| Compound | Symmetry | System | Theory | Remark | Result |
|---|---|---|---|---|---|
| Si0.56Y0.39Ti0.05O1.475N0.22 glass | - | - | ML-HSE06 | a learned potential made the glass | estimated band gap including tail states 4.10 eV |
| Y2InO4Br | Cmcm | (130)-oriented surface, from the bulk band edges | ML-HSE06 | - | ionization energy 6.81 eV |
| Ru(10-11)/single-layer GeS contact | - | - | ML-r2SCAN+rVV10 with HSE06 band edges | this method failed a lab check | n-type SBH 0.79 eV |
| SrSc4Ni5 | P4/mmm | (001)-oriented surface | ML-r²SCAN | - | surface formation energy 0.69 J/m2 |
| SrBi4Ge4O15 | Cmc2_1 | (011)-oriented surface | ML-r²SCAN | - | ionization energy 6.22 eV |
| LiTa4B5 | Cmcm | - | ML-r²SCAN | - | enthalpy of formation -0.68 eV/atom |
| ZnBeS2 | R3m | Ge on S's site | an ML model of the study of a defect (r2SCAN, against HSE06's band edges) | further charges may be stable | energy of formation of the defect with the Fermi energy at the gap centre, in the growth limit that favours it 2.78 eV |
| cubic ZnS(111)A/SrZnO2(101) junction | - | - | ML-r2SCAN+rVV10 | this method failed a lab check | ideal work of separation 1.22 J/m2 |
| Al0.51Si0.45Ta0.04O1.156N0.406 glass | - | - | an ML model of a learned potential | - | mass density 3.05 g/cm³ |
| K2Mg(TeO4)2·6H2O | P2_1/c | - | ML-HSE06 | - | estimated energy gap 5.08 eV |
| LiThBiTe | P-3m1 | - | ML-r²SCAN | - | enthalpy of formation -1.03 eV/atom |
| HfMo2 on GaN(0001) | - | - | ML-r2SCAN with HSE06 band edges | this method failed a lab check | n-type SBH 0.84 eV |
| Mg0.375Cd0.0625Zn0.5625O/GaN interface, coherently strained to (0001)-oriented In0.0625Ga0.9375N | - | - | ML-HSE06 + spin-orbit coupling | this method failed a lab check | conduction band offset of the second layer with respect to the first layer -0.02 eV |
| CsKGeSeS2 | C2/m | - | ML-r2SCAN+rVV10 | - | electron band mass 1.13 m0 |
| film of Mn5Si3 on AlN(0001) | - | - | ML-r²SCAN | - | interfacial energy 3.50 J/m2 |
| alpha-Ta | - | Ti at infinite dilution | ML-r²SCAN | - | solution energy referenced to the solute's elemental chemical potential 0.30 eV |